* SnGe (space group P21/m), (20-1) surface: ML-r²SCAN surface energy 0.8 J/m2
* GeTe2 in bilayer form: ML-r2SCAN+rVV10 (remark: this method failed a lab check) work of separation 0.33 J/m²
* Ti2Al4Ga6O19 (space group C2/c): ML-HSE electronic permittivity 3.7
* YNi on top of In2AsP(001): ML-r2SCAN with HSE06 band edges (remark: this method failed a lab check) electron barrier -0.3 eV
* Ba7SrGe4O4F24 (space group Cc), at 300 K: ML-r²SCAN isotopically pure lattice thermal conductivity 0.9 W/(m K)
* ordered Mg0.5Zn0.5Se (space group Cm), vacant Se site: ML-DD-RSH-CAM (remark: further charges may be stable) transition level above valence band (0/-1) 3.4 eV
* As44S42Te14 glass: ML-r2SCAN with HSE06's shift (remark: a learned potential made the glass; this method failed a lab check) predicted Tauc gap 1.3 eV
* (111) KAl6 surface (space group Pm-3m): ML-r²SCAN surface energy 0.7 J/m2
* Pd (space group P63/mmc), isolated Ru solute atom: ML-r²SCAN heat of solution from its element 0.4 eV
* SrCaZnP2 (space group Cmc21), Li substitutional on Sr: ML-r2SCAN with HSE06 band edges (remark: further charges may be stable) transition level above valence band (0/-1) 0.0 eV
* TiAl(101) on GaN(10−10) (wurtzite structure): ML-r2SCAN+rVV10 with HSE06 band edges electron barrier 0.9 eV
* amorphous Ta61Co29Ti10: ML-r²SCAN (remark: a learned potential made the glass) formation energy 0.0 eV/atom
* orthorhombic perovskite-type LaInO3(100) with an Au(001) overlayer: ML-r2SCAN+rVV10 with HSE06 band edges electron barrier 2.0 eV
* ScNi2Sb (space group P63/mmc): ML-r²SCAN bulk modulus 134 GPa
* BaSrCuO3 (space group C2/m): ML-r²SCAN bulk modulus 98 GPa
* olivine-type BeAl2O4(100) with an Os(0001) overlayer: ML-r2SCAN+rVV10 (remark: this method failed a lab check) work of separation 1.6 J/m²
* HfSiO4 with a Mn3Ba overlayer: ML-r²SCAN (remark: a learned potential made the glass) unrelaxed work of separation 1.8 J/m²
* ZrMo2 (space group Fd-3m), neutral vacant Mo site, Mo-rich: ML-r²SCAN formation energy 3.5 eV
* YPt3P3 (space group Pm-3n): ML-r²SCAN predicted band gap 0.0 eV
* La3YAl8Ir4Pt4 (space group R-3m): ML-r²SCAN shear modulus 61 GPa
* 71.8SiO2-14.1B2O3-9Al2O3-5.1Y2O3 glass (mol%): ML-r2SCAN+rVV10 (remark: a learned potential made the glass) density 2.5 g/cm³
* ZnBeSe2 (space group I-42d), O substitutional on Se, in the growth that favours it most: ML-r2SCAN with HSE06 band edges (remark: further charges may be stable) formation energy with Fermi level in mid gap 2.4 eV
* Zn2SnGeN4 (space group I-42m): ML-r2SCAN+rVV10 shear modulus 86 GPa
* AgPd5 (space group P3221): ML-r2SCAN+rVV10 formation energy 0.0 eV/atom
* trigonal Rb2PtC2(11-20) deposited on tetragonal Sr2Nb5O9(001), fit 2: ML-r2SCAN+rVV10 (remark: this method failed a lab check) work of separation 1.0 J/m²
* tetragonal Ni3P(110) deposited on tetragonal SrMoO4(001), fit 2: ML-r2SCAN+rVV10 (remark: this method failed a lab check) work of separation 0.7 J/m²
* 91.9BaO-8.1Y2O3 glass (mol%): ML-r2SCAN+rVV10 (remark: a learned potential made the glass) density 5.4 g/cm³
* C2H4N4S (space group R-3c): ML-r2SCAN+rVV10 hole mass 6 m_e
* (20-21) Zr6TiGa2 surface (space group P-62m): ML-r²SCAN surface energy 1.8 J/m2
* Ho5Rh2Te2 (space group Cmce): ML-HSE (remark: 4f levels left out) predicted band gap 0.0 eV
* AlSe(0001) [P63/mmc] covered by zinc-blende BeTe(110), fit 2: ML-r2SCAN+rVV10 with HSE06 band edges valence offset (film less substrate) 0.1 eV
* interface of Ge with InxGa1−xP (x = 0.5625), strained to Al0.1875Ga0.8125P (001): ML-HSE06 + spin-orbit coupling (remark: this method failed a lab check) electron barrier from the first layer into the second 0.1 eV